Machine-learning estimates, not calculations

| Formula | Theory | Remark | Interfacial work of separation [J m-2] |
|---|---|---|---|
| Pt3Si(110) [C2/m]/Ca3Ti2O7(110) [Cmc2_1] | ML-estimated r2SCAN+rVV10 | this method failed a lab check: work of separation | 1.32 |
| Na(110) [Im-3m]/MoB2(10-11) [R-3m] | ML-estimated r2SCAN+rVV10 | - | 1.79 |
| BaPd(010) [Cmcm]/KHgF3(110) [Pm-3m] | ML-estimated r2SCAN+rVV10 | this method failed a lab check: work of separation | 3.03 |
| TaS2(0001) [P6_3/mmc]/LaOF(100) [P4/nmm] | ML-estimated r2SCAN+rVV10 | this method failed a lab check: work of separation | 0.59 |